- GaSb/In0.3125Al0.6875As on InP(001): ML-HSE06 + SOC (remark: this method failed a lab check) conduction-band offset (In<sub>0.3125</sub>Al<sub>0.6875</sub>As minus GaSb) -0.12 eV
- GaAs<sub>0.75</sub>Sb<sub>0.25</sub>/In<sub>0.75</sub>Al<sub>0.25</sub>P heterostructure (substrate: Al<sub>0.875</sub>Ga<sub>0.125</sub>As(001)): ML-HSE06 + SOC (remark: this method failed a lab check) conduction-band offset (In<sub>0.75</sub>Al<sub>0.25</sub>P minus GaAs<sub>0.75</sub>Sb<sub>0.25</sub>) 0.18 eV
- GaAs/GaAs<sub>0.8125</sub>Sb<sub>0.1875</sub> heterostructure (substrate: AlAs<sub>0.375</sub>P<sub>0.625</sub>(001)): ML-HSE06 + SOC (remark: this method failed a lab check) conduction-band offset (GaAs<sub>0.8125</sub>Sb<sub>0.1875</sub> minus GaAs) -0.01 eV
- Al<sub>0.3125</sub>Ga<sub>0.6875</sub>As<sub>0.8125</sub>Sb<sub>0.1875</sub>/In<sub>0.9375</sub>Ga<sub>0.0625</sub>P heterostructure (substrate: In<sub>0.5</sub>Al<sub>0.5</sub>As<sub>0.375</sub>P<sub>0.625</sub>(001)): ML-HSE06 + SOC (remark: this method failed a lab check) conduction-band offset (In<sub>0.9375</sub>Ga<sub>0.0625</sub>P minus Al<sub>0.3125</sub>Ga<sub>0.6875</sub>As<sub>0.8125</sub>Sb<sub>0.1875</sub>) -0.36 eV
- In<sub>0.125</sub>Al<sub>0.875</sub>As/Cd<sub>0.0625</sub>Mg<sub>0.9375</sub>S<sub>0.5625</sub>Se<sub>0.4375</sub> heterostructure (substrate: Zn<sub>0.5625</sub>Cd<sub>0.4375</sub>Se(001)): ML-HSE06 + SOC (remark: this method failed a lab check) conduction-band offset (Cd<sub>0.0625</sub>Mg<sub>0.9375</sub>S<sub>0.5625</sub>Se<sub>0.4375</sub> minus In<sub>0.125</sub>Al<sub>0.875</sub>As) 0.06 eV
- In0.5Ga0.5P/Ga0.375Ge0.625 on Ge(110): ML-HSE06 + SOC (remark: this method failed a lab check) conduction-band offset (Ga<sub>0.375</sub>Ge<sub>0.625</sub> minus In<sub>0.5</sub>Ga<sub>0.5</sub>P) -0.22 eV
- In<sub>0.25</sub>Al<sub>0.125</sub>Ga<sub>0.625</sub>As/Zn<sub>0.5</sub>Cd<sub>0.5</sub>Se heterostructure (substrate: InP(001)): ML-HSE06 + SOC (remark: this method failed a lab check) conduction-band offset (Zn<sub>0.5</sub>Cd<sub>0.5</sub>Se minus In<sub>0.25</sub>Al<sub>0.125</sub>Ga<sub>0.625</sub>As) 0.02 eV
- Ge0.9375Sn0.0625/Si0.28125Ge0.71875 on Si(001): ML-HSE06 + SOC (remark: this method failed a lab check) conduction-band offset (Si<sub>0.28125</sub>Ge<sub>0.71875</sub> minus Ge<sub>0.9375</sub>Sn<sub>0.0625</sub>) -0.07 eV
- In<sub>0.5</sub>Ga<sub>0.5</sub>As/Hg<sub>0.4375</sub>Cd<sub>0.5</sub>Mg<sub>0.0625</sub>Se heterostructure (substrate: InAs<sub>0.9375</sub>P<sub>0.0625</sub>(110)): ML-HSE06 + SOC (remark: this method failed a lab check) conduction-band offset (Hg<sub>0.4375</sub>Cd<sub>0.5</sub>Mg<sub>0.0625</sub>Se minus In<sub>0.5</sub>Ga<sub>0.5</sub>As) -0.02 eV
- In0.6875Ga0.3125As0.75P0.25/In0.25Al0.75As0.875P0.125 on InP(001): ML-HSE06 + SOC (remark: this method failed a lab check) conduction-band offset (In<sub>0.25</sub>Al<sub>0.75</sub>As<sub>0.875</sub>P<sub>0.125</sub> minus In<sub>0.6875</sub>Ga<sub>0.3125</sub>As<sub>0.75</sub>P<sub>0.25</sub>) 0.76 eV
- Hg<sub>0.6875</sub>Cd<sub>0.3125</sub>Te/Cd<sub>0.5625</sub>Mg<sub>0.4375</sub>Te heterostructure (substrate: CdTe(001)): ML-HSE06 + SOC (remark: this method failed a lab check) conduction-band offset (Cd<sub>0.5625</sub>Mg<sub>0.4375</sub>Te minus Hg<sub>0.6875</sub>Cd<sub>0.3125</sub>Te) 1.23 eV
- GaAs/In<sub>0.25</sub>Ga<sub>0.75</sub>As<sub>0.375</sub>P<sub>0.625</sub> heterostructure (substrate: GaAs(001)): ML-HSE06 + SOC (remark: this method failed a lab check) conduction-band offset (In<sub>0.25</sub>Ga<sub>0.75</sub>As<sub>0.375</sub>P<sub>0.625</sub> minus GaAs) 0.11 eV